compound, space group, case, theory, remark, result
orthorhombic Li3Rh2PuS6, "Pmma, No. 51", at 300 K, ML-r2SCAN meta-GGA, -, κ_L (isotopically pure) 3.6 W/m-K
rhombohedral LaZn3, "R-3m, No. 166", -, ML-r2SCAN meta-GGA, -, bulk elastic modulus 67 GPa
β-AlInxGa1−xO3 (x = 0.25)/β-AlGaO3 heterostructure on a (−201) β-LuGaO3 substrate, -, -, an ML model of a dielectric-dependent hybrid + SOC, this method failed a lab check, valence-band edge of β-AlIn0.25Ga0.75O3 above that of β-AlGaO3 0.11 eV
bilayer ZnInAlS4, -, -, ML-r2SCAN+rVV10, this method failed a lab check, ideal work of separation 0.344 J m-2
rhombohedral ScFe2SbO8, "R3m, No. 160", at 300 K, ML-r2SCAN+U, -, κ_L (isotopically pure) 5.9 W/m-K
Mn2(NbO4)Cl, Pna21, "Cl and O on each other's sites, charge: 0", ML-r2SCAN+U, -, antisite pair formation energy (nearby sites) 2.20 eV
FrH2AsO4, Fdd2, "neutral O vacancy, O-rich", ML-r2SCAN meta-GGA, -, energy of formation 1.87 eV
amorphous germanium-sulfur (64 at.% Ge and 36 at.% S), -, -, ML-r2SCAN+rVV10, a learned potential made the glass, modulus of elasticity 54 GPa